Estimates for ideal, clean interfaces

Fm-3m Au(111) on Pm-3m TiRe(100) / ML-r²SCAN+rVV10 / work of interfacial separation 3.9 J m⁻²
Hf3Te2(001) (I4/mmm) deposited on As2Te3(001) (C2/m) / ML-r²SCAN+rVV10 (remark: this method failed a lab check: work of separation) / work of interfacial separation 0.3 J m⁻²
RuO2(101) (P4_2/mnm) deposited on MnAl(001) (P4/mmm) / ML-r²SCAN+rVV10 / work of interfacial separation 3.9 J m⁻²
LaNi2(100) (Fd-3m) deposited on TaC(100) (Fm-3m) / ML-r²SCAN+rVV10 / work of interfacial separation 2.5 J m⁻²
TiAl3(001) (I4/mmm) deposited on Sr4P2O(001) (I4/mmm) / ML-r²SCAN+rVV10 (remark: this method failed a lab check: work of separation) / work of interfacial separation 1 J m⁻²
R-3m Pt3Te4(0001) on P63/mmc AuSn(10-10) / ML-r²SCAN+rVV10 / work of interfacial separation 0.7 J m⁻²
Pm-3m YPd3(100) on Pm-3m LaZn(100) / ML-r²SCAN+rVV10 / work of interfacial separation 3.5 J m⁻²
Pb(001) coating on C-ended WC(0001) / ML-r²SCAN+rVV10 (remark: this method has passed no lab check, and failed one on pairs that react) / work of separation (WoS) 2.1 J m⁻²